Estimated by a model fitted to DFT

## m-HfO2, P at an O site next to a Si atom occupying a Hf site
estimated HSE06 results
pair binding energy at total charge +7: 2.85 eV